Estimated by a model fitted to DFT

P63/m Nb3S4(11-20) on P6/mmm YB2(11-20) by ML-r2SCAN+rVV10 → work of separation 1.5 J/m²
Nb2GaC(10-10)/Lu(0001) by ML-r2SCAN+rVV10 → work of separation 2.8 J/m²
PrMg2(110)/Dy2O3(110) by ML-r2SCAN+rVV10 (remark: this method failed a lab check: work of separation) → work of separation 1.7 J/m²
Ag4SiO4(110)/ZnSb2O6(101) by ML-r2SCAN+rVV10 → work of separation 1.3 J/m²
Ti2AlN(0001)/Li3Sb(111) by ML-r2SCAN+rVV10 (remark: this method failed a lab check: work of separation) → work of separation 1.6 J/m²
TaO2(100)/Y2C(10-14) by ML-r2SCAN+rVV10 → work of separation 1.7 J/m²
Y5Ge3(10-10)/TaB2(10-11) by ML-r2SCAN+rVV10 → work of separation 3 J/m²
I4/mcm Zr2Ni(211) on P-3m1 Pr2O2S(0001) by ML-r2SCAN+rVV10 (remark: this method failed a lab check: work of separation) → work of separation 1.9 J/m²
LaSeF(10-10)/BiFeO3(11-20) by ML-r2SCAN+rVV10 → work of separation 0.8 J/m²
Fm-3m NaI(100) on Immm LiC(011) by ML-r2SCAN+rVV10 → work of separation 0.3 J/m²
LaRu2(111)/TlBiTe2(01-12) by ML-r2SCAN+rVV10 (remark: this method failed a lab check: work of separation) → work of separation 2 J/m²
Pb(100)/SrTiO3(100) by ML-r2SCAN+rVV10 (remark: this method failed a lab check: work of separation) → work of separation 0.6 J/m²
Sc3InN(111)/V2GaC(0001) by ML-r2SCAN+rVV10 → work of separation 4 J/m²
BaMoO3(110)/c-BN(110) by ML-r2SCAN+rVV10 (remark: this method failed a lab check: work of separation) → work of separation 1.5 J/m²
Ti2GaC(0001)/NbAs(101) by ML-r2SCAN+rVV10 → work of separation 3.8 J/m²
Mg2GeO4(110)/BiInO3(010) by ML-r2SCAN+rVV10 → work of separation 2.5 J/m²
Ru(0001)/Rb2CaH4(001) by ML-r2SCAN+rVV10 (remark: this method failed a lab check: work of separation) → work of separation 0.9 J/m²
Co2B(211)/Cs(110) by ML-r2SCAN+rVV10 → work of separation 1 J/m²
ScPt3(110)/YMg(100) by ML-r2SCAN+rVV10 → work of separation 5 J/m²
YSi(001)/hexagonal Co(10-11) by ML-r2SCAN+rVV10 → work of separation 2.8 J/m²
InSb(100)/LiO(10-12) by ML-r2SCAN+rVV10 → work of separation 1.3 J/m²
Sc(0001) coating on Li2O(111) (antifluorite structure) by ML-r2SCAN+rVV10 (remark: this method failed a lab check: a work of adhesion's change between two substrates) → work of separation 0.8 J/m²
P4/mmm PdHg(101) on Pnma NdRhO3(011) by ML-r2SCAN+rVV10 (remark: this method failed a lab check: work of separation) → work of separation 1.7 J/m²
LaMg(100)/BP(110) by ML-r2SCAN+rVV10 (remark: this method failed a lab check: work of separation) → work of separation 2.3 J/m²